Machine-learning estimates, not calculations

the P6_3cm YInO3(10-10)/I-42m Cu2CdGeTe4(001) interface was studied in estimated r²SCAN+rVV10, where its separation work equals 0.78 J/m^2.
Ca(001) on PdCoO2(01−12) (delafossite structure) was studied in estimated r²SCAN+rVV10 (remark: this method has passed no lab check, and failed one on pairs that react), where its ideal work of separation (W_sep) equals 2.54 J/m^2.
the K(110)/VSi-terminated V3Si(001) interface was studied in estimated r²SCAN+rVV10 (remark: this method has passed no lab check, and failed one on pairs that react), where its ideal work of separation (W_sep) equals 1.1 J/m^2.
Within estimated r²SCAN+rVV10, the P2_1/m Nb2Se3(10-1)/Pm-3n V3Sb(110) interface is found to have a separation work of 2.94 J/m^2.